ML estimates for materials that may not exist (not simulated directly)

Compound & Space group & Case & Theory & Remark & Result \\
\hline
MgSiAs2(101) covered by KNbO3(100) & - & - & ML-r2SCAN+rVV10 & this method failed a lab check & work of separation 0.78 J/m² \\
tetragonal Hg3BeS4 & I-42m & sulfur-on-mercury antisite & ML-HSE06 & further charges may be stable & transition level above valence band (+1/0) 0.59 eV \\
film of Hf5Si3 on Si(110), with Zr segregated at the interface & - & - & ML-r²SCAN & - & interface energy 0.45 J/m² \\
orthorhombic Nb4RhC2 & Cmcm & - & ML-r2SCAN, quasi-harmonic to first order & - & mean linear thermal expansion at 300 K by r2SCAN 5.9 10⁻⁶/K \\
RbK(NH2)2 & Pm & - & ML-HSE06 & - & predicted band gap 3.39 eV \\
In3O2 & R-3m & (01-15) surface & ML-r²SCAN & - & adsorption energy of H by r2SCAN -0.19 eV \\
orthorhombic InAlS3 & Cmc2_1 & - & ML-r2SCAN+rVV10 & without LO-TO splitting & highest zone-center phonon frequency 455 cm-1 \\
InAl(BO3)2 & R32 & (11-20) surface, from the bulk band edges & ML-HSE06 & - & ionization energy 9.17 eV \\
trigonal ZrSn2S6 & P-31m & - & ML-r2SCAN+rVV10 & - & formation energy -0.90 eV/atom \\
film of RhTe on AlN(000-1) & - & - & ML-r2SCAN with HSE06 band edges & this method failed a lab check & electron barrier 3.54 eV \\
monoclinic MgIn2SiN4 & P2_1/c & - & ML-HSE06 & - & electronic permittivity 5.11 \\
PbHfO3 & Pnma & N on O's site, in the growth that favours it most & ML-r2SCAN with HSE06 band edges & further charges may be stable & formation energy with Fermi level in mid gap 2.71 eV \\